Estimated by a model fitted to DFT

Crystal & Method & Remark & Work of separation W_sep [J/m²] \\
\hline
interface between Ag(111) and zabuyelite-type Li2CO3(001) & ML-r²SCAN+rVV10 & this method failed a lab check: a work of adhesion's change between two substrates & 0.42 \\
Bi(01-12)/NiSi3P4(100) junction & ML-r²SCAN+rVV10 & this method failed a lab check: work of separation & 0.72 \\
MgO(100)/TbNiSb(100) junction & ML-r²SCAN+rVV10 & - & 0.8 \\
I-42d CuGaS2(110) on P-3m1 MgCl2(0001) & ML-r²SCAN+rVV10 & - & 0.16 \\
Fm-3m CaS(100) on Cm B4C(010) & ML-r²SCAN+rVV10 & - & 1.1 \\
Pm-3m ZrIr3(110) on P-6m2 WC(10-10) & ML-r²SCAN+rVV10 & - & 5.27 \\
LuPd(110)/monoclinic MoO2(10-1) junction & ML-r²SCAN+rVV10 & - & 2.8 \\
I-4 Ti3Ge(110) on Pm-3m TbHg(111) & ML-r²SCAN+rVV10 & - & 2.67 \\
P-3m1 HfS2(0001) on R3m MoS2(0001) & ML-r²SCAN+rVV10 & - & 0.28 \\
P6222 TaGe2(10-10) on F-43m InP(110) & ML-r²SCAN+rVV10 & this method failed a lab check: work of separation & 1.61 \\
LuRh2(110)/LaRu2(100) junction & ML-r²SCAN+rVV10 & - & 3.82 \\
TaS2(0001)/ZrMo2O8(20-1) junction & ML-r²SCAN+rVV10 & this method failed a lab check: work of separation & 0.24 \\
interface between Sc(0001) and Sr-terminated cubic perovskite-type SrVO3(001) & ML-r²SCAN+rVV10 & this method has passed no lab check, and failed one on pairs that react & 1.98 \\
ThSe(100)/Ti(0001) junction & ML-r²SCAN+rVV10 & - & 2.32 \\
Si(110)/CeO2(110) junction & ML-r²SCAN+rVV10 & - & 2.59 \\
HoMg(110)/Ti3B4(001) junction & ML-r²SCAN+rVV10 & - & 2.43 \\